At the ML-DFT (r2SCAN) level, tetragonal Ca2Pt3CuSi4 (P-4m2, #115) shows a states at the Fermi level of 0.389 per eV per atom.
At the ML-DFT (r2SCAN) level, rhombohedral Mg2Ta4AuSb (R-3m, #166) shows a states at the Fermi level of 0.535 per eV per atom.
At the ML-DFT (r2SCAN) level, monoclinic NbNi4Ga (C2/m, #12) shows a states at the Fermi level of 0.671 per eV per atom.
At the ML-DFT (r2SCAN) level, rhombohedral Hf4Al2Ga (R-3m, #166) shows a states at the Fermi level of 0.666 per eV per atom.
According to ML-DFT (r2SCAN), monoclinic NiRh2Zn3 (C2/c, #15) has a states at the Fermi level of 0.434 per eV per atom.
According to ML-DFT (r2SCAN), orthorhombic Sc2AuAs (Cmcm, #63) has a states at the Fermi level of 0.424 per eV per atom.
At the ML-DFT (r2SCAN) level, tetragonal V5Mn4Ga (P4/mmm, #123) shows a states at the Fermi level of 0.571 per eV per atom.
According to ML-DFT (r2SCAN), hexagonal CrPd7Si4 (P-62m, #189) has a states at the Fermi level of 0.246 per eV per atom.
At the ML-DFT (r2SCAN) level, MgPt3Si2 (C2/m) shows a states at the Fermi level of 0.274 per eV per atom.
At the ML-DFT (r2SCAN) level, tetragonal Sr2Ir3LiAs4 (P-4m2, #115) shows a states at the Fermi level of 0.493 per eV per atom.
At the ML-DFT (r2SCAN) level, hexagonal Tm2Si8GeW5 (P63/mmc, #194) shows a states at the Fermi level of 0.261 per eV per atom.
According to ML-DFT (r2SCAN), tetragonal SrIr2P4 (I4/mmm, #139) has a states at the Fermi level of 0.364 per eV per atom.